Surrogate-model predictions

- zinc-blende SiGe (space group F-43m), missing germanium atom paired with a manganese interstitial, an ordered alloy: surrogate HSE06 charge-neutral pair binding energy 2.93 eV
- bixbyite Sc2O3, Ba_Sc-La_Sc pair: ML-HSE06 binding energy of the pair in charge state 0 0.1 eV
- zinc-blende GaSb, scandium substituting for gallium paired with a hydrogen interstitial: ML-HSE06 binding energy (attraction positive) for Sc_Ga(0) + H_i(-1) → Sc_Ga–H_i(-1) 0.27 eV
- rhombohedral LaAlO3, interstitial Cu atom adjacent to the Ca-on-La substitution: ML-predicted HSE06 energy released by the reaction Ca_La(-1) + Cu_i(+1) → Ca_La–Cu_i(0) 0.48 eV
- bixbyite In2O3, Hf_In-Y_In pair: surrogate HSE06 neutral binding energy 0.07 eV
- Hf0.5Zr0.5O2 in hafnia's polar orthorhombic form, with Hf and Zr in alternate (001) planes, Be_Hf-V_Zr pair: surrogate HSE06 binding energy with pair and constituents neutral 1.71 eV
- α-quartz SiO2 (space group P3221), complex of a single C atom replacing O and Fe at an interstitial site at nearest-neighbour separation: estimated HSE06 pair binding energy for a Fermi level at the conduction band's bottom 0.86 eV
- α-Al2O3 (space group R-3c), Y-on-Al substitution as a nearest neighbour of an interstitial Be atom: ML-predicted HSE06 binding energy with pair and constituents neutral 0.48 eV
- wurtzite GaN, Te on the N sublattice paired with C on the Ga sublattice at nearest-neighbour distance: ML-HSE06 binding energy with the Fermi level at mid-gap 1.06 eV
- 4H-SiC, single O atom replacing C as a nearest neighbour of the Bi_Si substitutional defect: estimated HSE06 charge-conserving binding energy for Bi_Si(+1) + O_C(0) → Bi_Si–O_C(+1) 2.36 eV
- wurtzite BeO (space group P63mc), substitutional In on the Be sublattice paired with a Li atom at an interstitial site: estimated HSE06 binding energy of the -1 complex 2.08 eV
- polar orthorhombic HfO2 (space group Pca21), complex of Cd substituting for Hf and the C-on-O substitution at nearest-neighbour separation: surrogate HSE06 equilibrium binding energy at the conduction band's bottom -0.63 eV
- sinoite (Si2N2O), one C atom in an interstitial position immediately neighbouring the Mg_Si substitutional defect: ML-estimated HSE06 binding energy (positive if they attract) (Mg_Si(0) + C_i(+1) → Mg_Si–C_i(+1)) 2.95 eV
- baddeleyite (ZrO2), complex of the O_i defect and one Al atom in place of a host Zr atom at nearest-neighbour separation: ML-predicted HSE06 binding energy (positive if they attract) (Fermi level at the host's own trapped hole's level) 0.88 eV
- silicon, iron interstitial paired with an extra, interstitial lithium atom: surrogate HSE06 binding energy (positive if they attract) (Fermi level at mid-gap) 0.01 eV
- rutile TiO2, C in place of one Ti atom paired with a H_i interstitial: estimated HSE06 association energy for C_Ti(-2) + H_i(+1) → C_Ti–H_i(-1) 1.3 eV
- romarchite (SnO), first-neighbour pair formed by Ga substituting for Sn and interstitial Be: estimated HSE06 complex binding energy with E_F at mid-gap 0.92 eV
- 2H-MoS₂ (space group #194), pair made of a Ga substitutional on Mo and a vanadium interstitial: ML-HSE binding energy (positive if they attract) (Fermi level at mid-gap) 2.3 eV
- diamond (C), extra H atom between lattice sites immediately neighbouring an interstitial K atom: ML-estimated HSE06 binding energy (positive if they attract) (H_i(+1) + K_i(+1) → H_i–K_i(+2)) -0.56 eV
- zinc-blende ZnTe, N_Te-P_Te complex: surrogate HSE06 complex binding energy with E_F at mid-gap -0.23 eV
- zinc-blende GaAs, nearest-neighbour configuration of the Be_Ga substitutional defect and C on the Ga sublattice: ML-predicted HSE06 charge-neutral pair binding energy 1.53 eV
- tetragonal rutile SnO2, interstitial Ni atom as a nearest neighbour of B occupying one Sn site: ML-estimated HSE06 neutral binding energy 3.37 eV
- tetragonal SrTiO3, complex of a vacancy left by a missing Sr atom and substitutional Hf on the Ti site at nearest-neighbour separation: estimated HSE06 charge-conserving binding energy for Hf_Ti(0) + v_Sr(0) → Hf_Ti–v_Sr(0) -0.04 eV
- crystalline InGaZnO4, with Ga and Zn ordered in rows, complex of Si occupying one Zn site and Al occupying one Zn site at nearest-neighbour separation: ML-estimated HSE06 binding energy for all-neutral constituents -0.64 eV